Learned estimates of DFT results for real and hypothetical materials (not first-principles results).

| crystal | symmetry | theory | bulk resistivity at room temperature [uOhm cm] |
|---|---|---|---|
| Hf2C | Fd-3m, cubic | ML-r2SCAN | 28.3 |
| BaCa7Ni4Ge12 | P4/mmm, tetragonal | ML-r2SCAN | 48 |
| Nb3W | Immm, orthorhombic | ML-r2SCAN | 12.2 |
| HfTiN2 | P4/mmm | ML-r2SCAN | 21.5 |
| Ba2CaRuSb3 | P21/m | ML-r2SCAN | 135 |
| Sr7Ni3 | P6_3mc, hexagonal | ML-r2SCAN | 74 |
| Mg2Ga15Si3Ge4 | P2/m, monoclinic | ML-r2SCAN | 51 |
| FeIn2 | P6/mmm, hexagonal | ML-r2SCAN | 40.6 |
| Ni2AuMg4 | R-3m, rhombohedral | ML-r2SCAN | 8.3 |
| Ba19LaZn3Pd3Pt6 | Cmcm, orthorhombic | ML-r2SCAN | 121 |
| Ti5CuSn2 | I4/mcm | ML-PBEsol | 137 |
| MoCoLa | Pnma, orthorhombic | ML-r2SCAN | 106 |
| CaIrSn3 | I4mm, tetragonal | ML-r2SCAN | 34.1 |
| ZrNpC2 | R-3m | ML-r2SCAN | 45.2 |
| SbSi2 | P6/mmm, hexagonal | ML-r2SCAN | 11.2 |
| Sr3Y8B6 | Fmmm, orthorhombic | ML-r2SCAN | 97 |
| Zr7InCuAu7 | P6/mmm, hexagonal | ML-r2SCAN | 76 |
| Sc6Mn6AlZnNi8 | Cmcm, orthorhombic | ML-PBEsol | 87 |
| tricopper silicide (Cu3Si) | Imm2, orthorhombic | ML-r2SCAN | 6.2 |
| Lu2TiGa | P6_3/mmc, hexagonal | ML-r2SCAN | 106 |
| Hf3Ta3Nb2Tl3Mo5 | P3m1 | ML-r2SCAN | 44.7 |
| Y2Sc3Te5 | Pmc2_1, orthorhombic | ML-r2SCAN | 105 |
| Fe3Ga2Si4 | Cmcm | ML-r2SCAN | 20.6 |
| Hf10V3P2Pt5N5 | F-43m, cubic | ML-r2SCAN | 132 |
| SrCoGe2 | Cmcm, orthorhombic | ML-r2SCAN | 39.1 |
| ZrIrB | Cmcm, orthorhombic | ML-r2SCAN | 27.6 |
| ordered Ba0.5Ca0.5B6 | Fm-3m, cubic | ML-r2SCAN | 15.6 |
| DyCr6Ge6 | Amm2, orthorhombic | ML-r2SCAN | 121 |
| NiRh2Se4 | Fd-3m | ML-r2SCAN | 106 |
| Ti4Ga2B6Pd3Pt | Amm2, orthorhombic | ML-PBEsol | 42.5 |
| HfPt2O | Cmmm, orthorhombic | ML-r2SCAN | 16.5 |
| La6TaMn3C12 | P6_3/m, hexagonal | ML-r2SCAN | 131 |